compound	space group	functional	ρλ figure of merit along the worst transport axis [×10⁻¹⁶ Ω m²]
Mo2S	Pbcm, no. 57	ML-r²SCAN	49.2
SrCuBi	P-6m2	ML-r2SCAN+rVV10	203
SrCu24W2C6	I-4, no. 82	ML-r²SCAN	37.9
Cr3NiSi4	R3, no. 146	ML-r²SCAN	61